A fitted model's guesses for materials that may not exist

| compound | space group | theory | mean linear thermal expansion at 300 K by r2SCAN [10⁻⁶/K] |
|---|---|---|---|
| CuP2S6 | C2/c, #15 | ML-r2SCAN+rVV10, quasi-harmonic to first order | 14 |